Learned estimates of DFT results (not first-principles results)

Compound; Method; Remark; Predicted Tauc gap [eV]
amorphous Ti48Ba30B22 oxide; ML-r²SCAN with HSE06's shift; "a learned potential made the glass; this method failed a lab check"; 4.43
amorphous As52S48; ML-r²SCAN with HSE06's shift; "a learned potential made the glass; this method failed a lab check"; 1.73
a-HfZrTaOx (Hf:Zr:Ta = 91:5:4); ML-r²SCAN with HSE06's shift; "a learned potential made the glass; this method failed a lab check"; 5.25
a-In–Te (24 at.% In and 76 at.% Te); ML-r²SCAN with HSE06's shift; "a learned potential made the glass; this method failed a lab check"; 0.78